Calculated results with some random noise added

approximate DFT-HSE06 predicts that the F–Si complex (F(O)–Si(Y)) in cubic O3Y2 (Ia-3, cubic) has an Eb for (F(O)–Si(Y))^{×} formed from F(O)^{•} + Si(Y)′ (positive if bound) of 1.23 eV.

approximate DFT-r2SCAN predicts that the Mo–vacancy pair moving on the W sublattice in W (Im-3m, cubic) (bcc) has an Em (3D) of 1.9 eV.

approximate DFT-HSE06 gives C on O's site next to Si on In's site in bixbyite In2O3 (Ia-3) (remark: C_O–Si_In(+5) has rearranged away from the named sites; C_O–Si_In(+5) may not be converged; the host may rearrange around C_O(+4)) an Eb for (C(O)–Si(In))^{•••••} formed from C(O)^{••••} + Si(In)^{•} (positive if bound) of 1 eV.

approximate DFT-r2SCAN gives Sb migration by the interstitial mechanism in Al2O3 (R-3c) (corundum, charge +5) (remark: In r2SCAN a form with the displaced host atom further from the guest, or the host further rearranged, lies up to 0.7 eV below the lowest compact form) an Em (3D) of 4.25 eV.

approximate DFT-HSE06 predicts that the Ga–Ga complex (Ga(Si)–Ga(Si)) in zinc-blende GeSi (alloy in an ordered configuration) has an Eb for neutral pair from neutral constituents (positive if bound) of 0.39 eV.

approximate DFT-HSE06 predicts that the Mg–Ta complex (Mg(Hf)–Ta(Hf)) in HfO4Zr (Pc, monoclinic) (alloy in an ordered configuration) (remark: the host may rearrange around Mg_Hf–Ta_Hf(+2); the host may rearrange around Mg_Hf–Ta_Hf(+1)) has a (+/2+) charge transition level above the VBM of 0.77 eV.

approximate DFT-HSE06 gives As on Si's site next to vanadium (V, which isn't a vacancy) on Si's site in 4H-SiC (P63mc) an Eb for (As(Si)–vanadium(Si))^{••} formed from As(Si)^{•} + vanadium(Si)^{•} (positive if bound) of -0.44 eV.

approximate DFT-HSE06 predicts that As migration by the vacancy mechanism in InP (F-43m) (zinc-blende, on P's site, paired with a vacancy of P, charge -1) has an Em (3D) of 2.06 eV.

approximate DFT-HSE06 predicts that Ge on Si's site next to interstitial N in diamond cubic Si (Fd-3m) has an Eb for (Ge(Si)–N(i))^{•} formed from Ge(Si)^{×} + N(i)^{•} (positive if bound) of -0.28 eV.

approximate DFT-HSE06 predicts that the Ca–Ca complex (Ca(Ga)–Ca(Ga)) in hexagonal GaN (remark: the host may rearrange around Ca_Ga–Ca_Ga(+1)) has an Eb for (Ca(Ga)–Ca(Ga))^{•} formed from Ca(Ga)^{×} + Ca(Ga)^{•} (positive if bound) of 0.51 eV.

approximate DFT-HSE06 predicts that Ga migration by the interstitial mechanism in La2O3 (P-3m1) (hexagonal, charge +1) has an Em in the (0 0 1) plane of 1.82 eV.

approximate DFT-HSE06 predicts that Ti on Zr's site next to a vacancy of O in monoclinic ZrO2 (P21/c) has an Eb for (Ti(Zr)–v(O))^{•} formed from Ti(Zr)^{×} + v(O)^{•} (positive if bound) of 0.85 eV.